Formula; Functional; Remark; E_form [eV/atom]
GeAsSeS glass (atomic ratio Ge:As:Se:S = 10:49:36:5); ML-r2SCAN+D3; a learned potential made the glass; -0.01